Calculated results with some random noise added

Task: estimate the approximate HSE06 result for one Ga atom in an interstitial position adjacent to a single Ca atom replacing Ga in β-Ga2O3.
Answer: equilibrium binding energy at the conduction band's bottom 0.61 eV

Q: What does approximate HSE06 give for calcium on the hafnium site next to a vacancy on the oxygen site in monoclinic HfO2 (space group P21/c)?
A: The energy gain upon Ca_Hf(-2) + v_O(+2) → Ca_Hf–v_O(0) is 1.91 eV.

Task: estimate the approximate HSE06 result for the Fe_Ga-F_i complex in wurtzite GaN (remark: Fe_Ga–F_i can rearrange into a lower defect; F_i can rearrange into a lower defect).
Answer: binding energy for Fe_Ga(0) + F_i(0) → Fe_Ga–F_i(0) 0.32 eV

Q: What does approximate HSE06 give for substitutional In on the Zn sublattice paired with a missing Se atom in zinc-blende ZnSe (space group F-43m)?
A: The binding energy (Fermi level at mid-gap) is 0.95 eV.

Q: What does approximate HSE06 give for Ge at a Si site beside C in place of one O atom in α-quartz SiO2 (remark: C_O–Ge_Si can rearrange into a lower defect)?
A: The binding energy (positive if they attract) (C_O(-1) + Ge_Si(0) → C_O–Ge_Si(-1)) is 0.78 eV.

Task: estimate the approximate HSE06 result for the B_Si-V_C complex in 3C-SiC.
Answer: binding energy, neutral complex from neutral partners 3.31 eV

Q: What does approximate HSE06 give for Al on Zr's site next to interstitial H in monoclinic ZrO2?
A: The fixed-charge binding energy for Al_Zr(-1) + H_i(+1) → Al_Zr–H_i(0) is 1.01 eV.

Q: What does approximate HSE06 give for Si on the Al site next to substitutional Zr on the Al sublattice in alpha-Al2O3?
A: The binding energy of the neutral pair is 3.04 eV.